Estimates for ideal, clean interfaces

compound; method; remark; ideal work of separation [J m⁻²]
F-43m InP(100) on F-43m ZnTe(110); ML-predicted r²SCAN+rVV10; -; 0.6
Re (0001)/Pd2Si (11−21); ML-predicted r²SCAN+rVV10; this method has passed no lab check, and failed one on pairs that react; 4.16
Cu (111)/KTaO3 (110); ML-predicted r²SCAN+rVV10; this method failed a lab check: a work of adhesion's change between two substrates; 0.87
Fd-3m HfW2(111) on Pnma BeAl2O4(100); ML-predicted r²SCAN+rVV10; this method failed a lab check: work of separation; 3.02
I4/mcm Mo5Ge3(100) on P2/c ScNbO4(010); ML-predicted r²SCAN+rVV10; this method failed a lab check: work of separation; 1.33
Al (111)/Sb2O3 (100); ML-predicted r²SCAN+rVV10; this method failed a lab check: a work of adhesion's change between two substrates; 0.27
tetragonal BaSrTi2O6 (110) [perovskite (100)] with a monoclinic Pd7Se2 (10-1) overlayer; ML-predicted r²SCAN+rVV10; this method failed a lab check: work of separation; 1.24
Pm-3m LiTl(110) on P4132 Ta3Al2C(110); ML-predicted r²SCAN+rVV10; -; 2.15
B2 YbIn (111) with a B1 NdSb (100) overlayer; ML-predicted r²SCAN+rVV10; -; 1.29
B1 MgO (100) with a tetragonal Sn (110) overlayer; ML-predicted r²SCAN+rVV10; this method failed a lab check: work of separation; 0.41
orthorhombic LaRh (010) with a CrSi2-type NbGe2 (10-10) overlayer; ML-predicted r²SCAN+rVV10; -; 2.61
Fm-3m RbI(100) on P-3m1 Er2O2Se(01-11); ML-predicted r²SCAN+rVV10; -; 0.26
tetragonal Cu2ZnGeSe4 (101) with an orthorhombic RuB2 (001) overlayer; ML-predicted r²SCAN+rVV10; this method failed a lab check: work of separation; 2.05
hexagonal LiPd (10-10) with a cubic Ca (111) overlayer; ML-predicted r²SCAN+rVV10; -; 2.62
NaCl-type InTe (100) with an orthorhombic LaRh (001) overlayer; ML-predicted r²SCAN+rVV10; -; 1.73
cubic Sc3InN (111) with a hexagonal MoP (10-11) overlayer; ML-predicted r²SCAN+rVV10; -; 3.47
I41/a CaZnF4(101) on C2/m HgCdO2(11-1); ML-predicted r²SCAN+rVV10; -; 0.83
tetragonal LiOH (001) with a Pu2C3-type Y2C3 (100) overlayer; ML-predicted r²SCAN+rVV10; this method failed a lab check: work of separation; 1.06
orthorhombic Nb2B3 (111) with a hexagonal Hf (10-11) overlayer; ML-predicted r²SCAN+rVV10; -; 4.23
cubic Li2S (111) with a tetragonal TaAs (101) overlayer; ML-predicted r²SCAN+rVV10; this method failed a lab check: work of separation; 0.4
Fm-3m SrCl2(111) on Cmcm Sr3Sn2O7(100); ML-predicted r²SCAN+rVV10; -; 0.42
cubic perovskite RbGeI3 (100) with a tetragonal BaTiO3 (100) overlayer; ML-predicted r²SCAN+rVV10; -; 0.68
Fm-3m Pt(111) on I4/mmm TaNi2(001); ML-predicted r²SCAN+rVV10; -; 4.62
body-centered cubic Nb (110) with an orthorhombic Pt2Ge3 (001) overlayer; ML-predicted r²SCAN+rVV10; -; 3.55